Q: What does ML-DFT-r2SCAN give for Cs2Sb4O11 (C2/m)?
A: The elastic stiffness C12 is 55 GPa.

Task: estimate the ML-DFT-r2SCAN result for MgFe3 (R-3m).
Answer: elastic stiffness C12 70 GPa

Q: What does ML-r2SCAN+rVV10 give for C13H11ClLiN3 (Cmc21)?
A: The elastic stiffness C12 is 10 GPa.

Task: estimate the ML-DFT-r2SCAN result for RhPd2Ag (R-3m).
Answer: elastic stiffness C12 124 GPa

Task: estimate the ML-DFT-r2SCAN result for La2Cu4AlGa3 (P-4m2).
Answer: elastic stiffness C12 41 GPa

Q: What does ML-r2SCAN+rVV10 give for La4GeAsNa2 (P2/m)?
A: The elastic stiffness C12 is 19 GPa.

Task: estimate the ML-r2SCAN+rVV10 result for Al3ZrTe4 (Cmmm).
Answer: elastic stiffness C12 23 GPa

Task: estimate the ML-DFT-r2SCAN result for AgZn6Al5 (C2/m).
Answer: elastic stiffness C12 70 GPa

Q: What does ML-r2SCAN+rVV10 give for Sr10Te2As3PO2 (P21/m)?
A: The elastic stiffness C12 is 25 GPa.

Task: estimate the ML-DFT-r2SCAN result for LaY2H6 (Immm).
Answer: elastic stiffness C12 46 GPa

Task: estimate the ML-DFT-r2SCAN result for CaSb2O6 (C2/m).
Answer: elastic stiffness C12 90 GPa

Q: What does ML-r2SCAN+U give for CaCr(VO4)2 (C2/m)?
A: The elastic stiffness C12 is 54 GPa.